Machine-learning estimates, not calculations

crystal & space group & system & theory & result \\
\hline
4H-SiC & P63mc & N on Si's site next to S on C's site & surrogate DFT-HSE06 & complex binding energy (E$_F$ at midgap, > 0 is attractive) 1.68 eV \\
diamond cubic Si & Fd$\bar{3}$m & potassium–oxygen defect pair ($\mathrm{K_{Si}}$–$\mathrm{O_{i}}$) & estimated DFT-HSE06 & complex binding energy (neutral defects, > 0 is attractive) 1.09 eV \\
HfZrO4 & Pc & Al on Zr's site next to Fe on Zr's site, an ordered alloy & estimated DFT-HSE06 & complex binding energy (E$_F$ at midgap, > 0 is attractive) 0.01 eV \\
polar orthorhombic HfO$_2$ & Pca2$_1$ & tungsten–tungsten defect pair ($\mathrm{W_{Hf}}$–$\mathrm{W_{Hf}}$) & ML-estimated DFT-HSE06 & complex binding energy ($\mathrm{W_{Hf}}^{0}$ + $\mathrm{W_{Hf}}^{0}$ ⇌ ($\mathrm{W_{Hf}}$–$\mathrm{W_{Hf}}$)$^{0}$, > 0 is attractive) 0.23 eV \\